Surrogate-model predictions

P-4m2 InGaSb2(100) [zincblende (110)] on P63mc InN(11-20) | ML-r²SCAN+rVV10 | work of separation W_sep: 1.3 J m-2
Tl(0001) on TiSi-ended Ti5Si3(10−11) (Mn5Si3 structure) | ML-r²SCAN+rVV10 (remark: this method has passed no lab check, and failed one on pairs that react) | work of separation W_sep: 1.6 J m-2
I4/mcm Ir3Si(001)/Pm-3m YZn(100) interface | ML-r²SCAN+rVV10 | work of separation W_sep: 4.8 J m-2
R-3m RbTbSe2(10-11)/F-43m BeS(110) interface | ML-r²SCAN+rVV10 | work of separation W_sep: 0.3 J m-2